Approximate values from a learned model for materials that may not exist

LaSnSb in P63/mmc, #194 by ML-HSE06 → estimated band gap 0.00 eV
MgCr2Sb2(PO4)4 in P-1, #2, neutral oxygen-site vacancy, O-rich by ML-r2SCAN+U → defect formation energy 4.11 eV
LaB6 deposited on Si (110) by ML-r2SCAN with HSE06 band edges (remark: this method failed a lab check) → electron barrier 0.43 eV
KLi2YCl6 in R3, #146, migration of the chlorine vacancy, ion charge: -1, path: the easiest by ML-r2SCAN+rVV10 on a learned potential's paths → migration barrier 0.36 eV
AgLiHgSiSe4 in I-4, #82, chlorine incorporated on the selenium sublattice by ML-r2SCAN with HSE06 band edges (remark: further charges may be stable) → transition level above valence band (0/-1) 1.62 eV
VRh deposited on AlGaAs2 (001) by ML-r2SCAN → interface energy 0.50 J/m²
Al2O3 with a MnRu overlayer by ML-r2SCAN (remark: a learned potential made the glass; this method failed a lab check) → effective work function 4.43 eV
amorphous SiBH (atomic ratio Si:B:H = 83:7:10, 2.262 g/cm3) by ML-r2SCAN+rVV10 (remark: a learned potential made the glass) → Young's modulus 108 GPa
Ba0.5Pb0.5Hf0.75Ti0.25O3/KSbO3 on BaSn0.75Ti0.25O3(001) by an ML model of a dielectric-dependent hybrid+SOC (remark: this method failed a lab check) → electron barrier from the first layer into the second -3.17 eV
Ni3H12Pa12O3 in P-1, #2 by ML-HSE06 → estimated band gap 0.00 eV
W9Se16 in Cmcm, #63 by ML-r2SCAN+rVV10 → shear modulus 37.0 GPa
MoAu5P4 in P21/m, (10-1) surface by ML-r2SCAN → work function 5.12 eV
Cu2AuSb3 in Immm, #71 by ML-r2SCAN → shear modulus 27.3 GPa
LaAg5Se4 in Immm by ML-r2SCAN → bulk modulus 54 GPa
amorphous yttrium oxynitride (YO0.629N0.581) by ML-r2SCAN+rVV10 (remark: a learned potential made the glass) → Young's modulus 102 GPa
K2Na4Be2O5 in P42/mnm, #136, (111) slab by ML-r2SCAN → surface energy 0.61 J/m2
Os(0001) on MgAl2O4(001) (spinel structure) by ML-r2SCAN+rVV10 (remark: this method failed a lab check) → work of separation 0.87 J/m²
La2ScAg2 in P4/mbm by ML-r2SCAN → shear modulus 12.9 GPa
Rh3Pt4 in Immm by ML-r2SCAN, quasi-harmonic to first order → mean linear thermal expansion at 300 K by r2SCAN 9.1 10⁻⁶/K
ZrNi2Pt in P4/mmm, #123, (110) slab by ML-r2SCAN → work function 4.21 eV
ZnNiTiO4 in P4122, #91, at 300 K by ML-r2SCAN+U → isotopically pure lattice thermal conductivity 12.0 W/(m K)
AgNbO3/KNbO3 (substrate: KTaO3(001)) by an ML model of a dielectric-dependent hybrid+SOC (remark: this method failed a lab check) → electron barrier from the first layer into the second -0.01 eV
BaHfN2 (001) contacted by Ag (111) by ML-r2SCAN+rVV10 with HSE06 band edges (remark: this method failed a lab check) → electron barrier 1.66 eV
Y2PaC2 in P-3m1, #164 by ML-r2SCAN → bulk modulus 81 GPa
Ta2Si (112)/Mg2GeO4 (111) stack by ML-r2SCAN+rVV10 (remark: this method failed a lab check) → work of separation 3.65 J/m²
Ge(TeO3)2 in P21/c, #14, (010) slab, from the bulk band edges by ML-HSE06 → ionization energy 9.14 eV
LiSnBi3 in R3m, #160, (11-20) slab by ML-r2SCAN → work function 4.11 eV
BaCe2AgS5 in I4/mcm, #140 by ML-r2SCAN → bulk modulus 61 GPa
Pt4Ge5 in Cmc21, #36 by ML-r2SCAN → shear modulus 59 GPa
SrMn2Cu4PbSe8 in P4mm, #99 by ML-r2SCAN → bulk modulus 48.2 GPa
Cu/Si0.84375Ge0.15625 (substrate: Si(110)) by ML-HSE06+SOC (remark: this method failed a lab check) → hole barrier from the first layer into the second 0.09 eV
K2PbCdF6 in P21/c, #14 by ML-r2SCAN → energy of formation -2.71 eV/atom